Values estimated by a neural network for known or invented materials (not first-principles results).

When TiZn2F6 in Pm is calculated with ML-r2SCAN, the low-frequency dielectric constant is 9.6. We ran ML-r2SCAN on Sc2Zn3Al3 in Pm and found that its Drude plasma frequency is 4.73 eV. We ran ML-r2SCAN on amorphous Al67Ge24Ti9 oxide (remark: a learned potential made the glass) and found that its ΔE$_{f}$ is -2.87 eV/atom. We ran ML-r2SCAN on the (40$\bar{4}$1) face of Mg$_{24}$PN$_{15}$ in R$\bar{3}$, #148 and found that its VBM depth below vacuum is 3.47 eV.